crystal	symmetry	case	method	remark	result
tetragonal NdOBr(001)/tetragonal AlGaAs2(100) [zincblende (110)] heterointerface	-	-	ML-r2SCAN+rVV10 with HSE06 band edges	4f levels left out	valence offset (film less substrate) -2.46 eV
Hf3ON (11-26)	R-3	-	ML-r2SCAN meta-GGA	-	work function 3.18 eV
SrZn6In6	Immm	-	ML-r2SCAN meta-GGA	-	plasma frequency 5.92 eV
NaCa2ClO6 (011)	P21/c	from the bulk band edges	ML-HSE06 hybrid DFT	-	ionization energy 5.77 eV
Sr6Be15Sb6MoO37	Cm	-	ML-r2SCAN0	-	estimated band gap 3.43 eV
a-Zr75Hf9B16	-	-	ML-r2SCAN meta-GGA	a learned potential made the glass; the modulus is about 15% above a fully relaxed glass's	Young's modulus 81 GPa
ThTeO5 (11-2)	C2/c	-	ML-r2SCAN meta-GGA	-	ionization energy 6.71 eV
Al0.75Ga0.25As0.875P0.125–In0.125Al0.1875Ga0.6875As heterointerface, coherently strained to (001)-oriented GaSb	-	-	ML-HSE06+SOC	this method failed a lab check	hole barrier from the first layer into the second -0.27 eV
cubic PbS(100) with a tetragonal NbAs(101) overlayer	-	-	ML-r2SCAN+rVV10	this method failed a lab check	work of separation 1.37 J/m²
amorphous Y51Lu49 oxide	-	-	ML-r2SCAN+rVV10	a learned potential made the glass	density 7.13 g/cm³
Ca16GaMg7O32	P2/m	-	ML-PBE0	-	energy of formation -2.50 eV/atom
EuCuTeCl	P4/nmm	(102) surface, from the bulk band edges	ML-r2SCAN meta-GGA	-	ionization energy 3.45 eV
La3In/Ga2AsSb(001) interface	-	-	ML-r2SCAN meta-GGA	-	interface energy -2.37 J/m²
Al3Sc(111) on YF3(010) (β-YF3 structure)	-	-	ML-r2SCAN+rVV10 with HSE06 band edges	-	electron barrier 3.18 eV
Ca2In5Sn5	F-43m	-	ML-r2SCAN meta-GGA	-	estimated band gap 0.00 eV
Na3InO4	P-42m	-	ML-r2SCAN meta-GGA	-	estimated band gap 1.89 eV
Ba2SnTe2Se2 (10-1)	P21/m	-	ML-r2SCAN+rVV10	-	surface energy 0.36 J/m2
NdDyS3	P-6m2	-	ML-r2SCAN meta-GGA	-	bulk modulus 81 GPa
Mg2GeP4 (100)	Pnma	from the bulk band edges	ML-r2SCAN meta-GGA	-	ionization energy 5.11 eV
MgZn4Al2	I4/mmm	-	ML-PBEsol+SOC	-	phonon-limited resistivity at 300 K 9.0 μΩ cm
TlTiF4	C2/c	-	ML-r2SCAN+U	without LO-TO splitting	top optical phonon 564 cm-1
β-In0.5Al0.5GaO3–β-Ga1.75Al0.25O3 heterointerface, coherently strained to (−201)-oriented β-Ga2O3	-	-	an ML model of a dielectric-dependent hybrid+SOC	this method failed a lab check	hole barrier from the first layer into the second 0.42 eV
non-crystalline 97SiO2·3ZrO2	-	-	ML-r2SCAN with HSE06's shift	a learned potential made the glass; this method failed a lab check	estimated Tauc gap 6.72 eV
Sc2HfO5	P3m1	-	ML-PBEsol+U	-	electronic permittivity 4.41
CuAuBr2	C2/m	-	ML-HSEsol	-	static permittivity 5.77
non-crystalline Ga17Ge9Si9S65	-	-	ML-r2SCAN+D3	a learned potential made the glass	estimated gap without tail states 2.32 eV
Lu3Ti on amorphous ZrO2	-	-	ML-r2SCAN meta-GGA	a learned potential made the glass	unrelaxed work of separation 4.90 J/m²
Ta2WMnSi	R3m	-	ML-r2SCAN, quasi-harmonic to first order	-	mean linear thermal expansion at 300 K by r2SCAN 5.8 10⁻⁶/K
Cr5Si2O12	P1	-	ML-r2SCAN+U	-	mean electron mass 12.0 m_e
CsAgCu2Cl4	I222	-	ML-r2SCAN+rVV10	-	hole mass 1.77 m_e
K2LiVO4	Cmc21	-	ML-r2SCAN meta-GGA	-	hole mass 8.3 m_e
β-AlIn0.25Ga0.75O3/β-Ga2O3 on β-Al0.5Ga1.5O3(−201)	-	-	an ML model of a dielectric-dependent hybrid+SOC	this method failed a lab check	hole barrier from the first layer into the second -0.02 eV